Throughout this document, values are a machine-learned model's estimates of what the named functional would produce, not calculations or measurements. Some random noise has been added.

We consider the In(101)-on-ZrC(001) interface carrying 9.9e14 atoms/cm² of H (remark: this method has passed no lab check, and failed one on pairs that react), for which the ML-estimated r2SCAN+rVV10 impurity-modified work of separation is about 0.8 J/m².
With the ML-estimated r²SCAN functional, the relaxed work of separation (impurity left on the energetically preferred surface) for AgMg(110) on IrO2(100) with 14.2 H atoms per square nanometre trapped beneath the film (remark: not checked against measurements) works out to 1.95 J/m².
The short answer is that the ML-estimated r²SCAN relaxed work of separation (cost per unit area of detaching the film, with the impurity on the more favourable face) for the Ni(111)/α-silicon nitride-type Si3N4(0001) interface after the addition of 0.44 ML of Cl (remark: not checked against measurements) is 0.17 J/m².
Within the ML-estimated r²SCAN approximation, the relaxed adhesion energy (work per area to split the interface, minimized over which surface keeps the impurity) for BeO(10-10) covered first with 1.0e15 atoms/cm² of Cl and then with Pd(111) (remark: not checked against measurements) takes the value 0.2 J/m².
ML-estimated r²SCAN puts the relaxed separation work for the Os(0001)/ZrO2-terminated BaZrO3(001) interface after the addition of N at an areal density of 6.6 nm^-2 (remark: not checked against measurements) at about 0.4 J/m².
What does ML-estimated r2SCAN+rVV10 give for the work of separation (relaxed separated slabs minus the joined interface, per unit area, with the impurity on its preferred side) of an interface holding 8.8 atoms of B per square nanometre between Fe(110) and Pt-terminated PtCoO2(0001) (remark: this method has passed no lab check, and failed one on pairs that react)? 5.3 J/m².
Here the work of adhesion (energy per area to part the interface into relaxed surfaces, leaving the impurity where the energy is lower) for a film of TiAl(101) on ZrO2-terminated BaZrO3(001) with O impurities at 1.0e15 cm⁻² at the interface (remark: this method failed a lab check: a work of adhesion's change between two substrates) is given by ML-estimated r2SCAN+rVV10 as 1.16 J/m².
Modelling the K(110)/rock salt-type TaN(110) interface with 9.8e14 F atoms per square centimetre (remark: not checked against measurements) with ML-estimated r²SCAN, one finds that the relaxed separation energy per unit area is about 1.05 J/m².
